Approximate values: calculated results with some random noise added.

The table lists the approximate hybrid DFT (HSE06) CBO (Si₀.₅Ge₀.₅ relative to Si) for the interface between the Si₀.₅Ge₀.₅ film and the Si(001) substrate (remark: the alloy is an ordered stand-in) as about 0.16 eV.
Estimated CBO (GaAs relative to Ge) for the interface between the GaAs film and the Ge(001) substrate (approximate hybrid DFT (HSE06)): -0.24 eV.
For a system consisting of the AlN/GaN(0001) interface, the approximate DFT (r2SCAN) CBO (AlN relative to GaN) is about 1.5 eV.
The approximate DFT (r2SCAN) value of the CBO (Al₀.₂₅Ga₀.₇₅As relative to GaAs) for the Al₀.₂₅Ga₀.₇₅As/GaAs(001) interface is about 0.29 eV.
For reference, the approximate hybrid DFT (HSE06) CBO (Si₀.₅Ge₀.₅ relative to Si) for the interface between the Si₀.₅Ge₀.₅ film and the Si(111) substrate (remark: the alloy is an ordered stand-in) is 0.0 eV.
